# Learned estimates of DFT results for materials that may not exist (not first-principles results)

potassium sodium silver iodide KNaAg2I4 (I222, No. 23) by ML-r2SCAN+rVV10 => mean electron mass 0.38 m_e
junction between La0.5Y0.5Al0.25Ga0.75O3 and LaY0.25Al0.75O3 grown on NdGaO3(001) by an ML model of a dielectric-dependent hybrid with spin–orbit coupling (remark: this method failed a lab check) => electron barrier from the first layer into the second 0.04 eV
ruthenium vanadium oxide RuVO5 (Pnma, No. 62), T/K = 300 by ML-r2SCAN => isotopically pure lattice thermal conductivity 6.5 W/(m K)
junction between β-In0.5Al0.5GaO3 and β-Al1.5In0.25Ga0.25O3 grown on β-Ga2O3(−201) by an ML model of a dielectric-dependent hybrid with spin–orbit coupling (remark: this method failed a lab check) => electron barrier from the first layer into the second 0.89 eV
Li4SrP2 (R-3m), Sm on Sr's site by ML-r2SCAN with HSE06 band edges (remark: further charges may be stable; 4f levels left out) => transition level above valence band (+1/0) 1.59 eV
intermetallic Zn2GaZr(221) (Fm-3m, No. 225) by ML-r2SCAN => work function 4.06 eV
hafnium oxide Hf6O11 (P1, No. 1) by ML-r2SCAN+U (remark: without LO-TO splitting) => top optical phonon 747 cm-1
intermetallic Nb2MnPd (P4/mmm, No. 123), point defect Va(Pd)^×, Pd-rich chemical potentials by ML-r2SCAN => defect formation energy 2.45 eV
ZnFeO(BO3) (Pmc21, No. 26), point defect Va(Fe) by ML-HSE06 (remark: further charges may be stable) => transition level above valence band (0/-1) 1.28 eV
lithium magnesium germanide Li2MgGe (P-43m, No. 215), T/K = 300 by ML-r2SCAN => isotopically pure lattice thermal conductivity 2.81 W/(m K)
La2Se4O11 (C2/c, No. 15) by ML-r2SCAN => mean electron mass 4.0 m_e
F-43m SiC(100) on Fm-3m BaF2(111) by ML-r2SCAN+rVV10 with HSE06 band edges => valence offset (film less substrate) 4.98 eV